Estimates from a network trained on simulations for materials that may not exist (not calculations).

When MgZn4O5 (Cmc21) is calculated with ML-r²SCANh (remark: without LO-TO splitting), the ω_max(Γ) is 583 cm⁻¹.

When BaPb2(SO4)3(2 -1 0) surface (P1) is calculated with an ML model of the study of adsorption in HSE06 (starting from r²SCAN's structures), the hydrogen adsorption energy calculated with the HSE06 hybrid functional is 1.00 eV.

We ran ML-r²SCAN+rVV10 on Cd (0001) deposited on La2SiO5 (−101) (remark: this method failed a lab check) and found that its reversible work per unit area to separate the interface into two free surfaces is 0.59 J/m^2.

We ran ML-r²SCAN+rVV10 on VAg3Te2SeS (P-1) and found that its mh* is 0.74 mₑ.

When a RhHf/a-ZrO2 gate stack is calculated with ML-r²SCAN (remark: a learned potential made the glass; this method failed a lab check), the WF_eff is 3.82 eV.

We ran ML-r²SCAN on Ti3Ta3Hf2 (R32) and found that its compression modulus is 133 GPa.

When Y3Ta4VGe8 (I4mm) is calculated with ML-r²SCAN, the compression modulus is 129 GPa.

When LuMgCuN2 (P3m1) is calculated with ML-r²SCAN+rVV10, the compression modulus is 153 GPa.

We ran ML-r²SCAN with HSE06 band edges on an Al-for-As substitution (AlAs) in Rb4As2S5 (Cc) (at the defect's most favorable μ limit) (remark: further charges may be stable) and found that its formation energy ΔEf with the Fermi level at the center of the bandgap is 1.37 eV.

We ran ML-r²SCAN on a largely disordered LuZn/a-Al2O3 gate stack (remark: a learned potential made the glass; this method failed a lab check) and found that its WF_eff is 3.41 eV.

We ran ML-HSE on a N-for-O substitution (NO) in γ-Mg2GeO4 (remark: further charges may be stable) and found that its transition level ε(-/0) measured from the VBM is 3.12 eV.

We ran ML-r²SCAN on LaPt5 in contact with GaP (100) and found that its interface energy E_int is 0.36 J/m^2.

When CaMnBeAs2 (P-31m) is calculated with ML-HSE, the estimated VBM–CBM gap is 1.16 eV.

When LaPt2GaSi (P31m) is calculated with ML-r²SCAN, the ωp is 4.81 eV.

We ran an ML model of the study of a defect (r²SCAN+rVV10, against HSE06's band edges) on interstitial H in AgZnNdS3 (Cm) (remark: further charges may be stable) and found that its defect formation energy for a midgap Fermi level, minimized over the allowed atomic chemical potentials is 1.55 eV.

We ran ML-r²SCAN+rVV10 on a-FeTeS (atomic ratio Fe:Te:S = 8:28:64) (remark: a learned potential made the glass) and found that its modulus of elasticity in tension is 16.2 GPa.

When Ba2SnO4 (001)/cubic BN (100), fit 2 is calculated with ML-r²SCAN+rVV10 with HSE06 band edges, the barrier height for holes going from Ba2SnO4 to BN is -2.19 eV.

When a Pt3Mo/a-HfO2 gate stack is calculated with ML-r²SCAN (remark: a learned potential made the glass), the unrelaxed work of separation is 2.00 J/m^2.

We ran ML-HSE on Ba2CaCuV2F14 (C2/c) and found that its estimated VBM–CBM gap is 3.09 eV.

We ran ML-r²SCAN on Ti with F in solid solution (500 K) and found that its ΔG_seg at grain boundaries is -0.19 eV.

We ran ML-r²SCAN+rVV10 with HSE06 band edges on NiAl (110) deposited on MgTiO3 (10−14) and found that its n-type barrier height is 1.00 eV.

We ran ML-r²SCAN+rVV10 on Ca3MgSn8Pt12(10-10) surface (P6/mmm) and found that its E_vac − EF is 4.17 eV.

We ran ML-r²SCAN on amorphous Mg53Al25Ta22 oxide (remark: a learned potential made the glass) and found that its form. energy is -2.96 eV per atom.

We ran ML-r²SCAN with hybrid band edges on a film of a-Lu0.8Si0.2O1.6 on Si (remark: a learned potential made the glass; this method failed a lab check) and found that its conduction band offset (CBO, Lu0.8Si0.2O1.6 relative to Si) is 1.92 eV.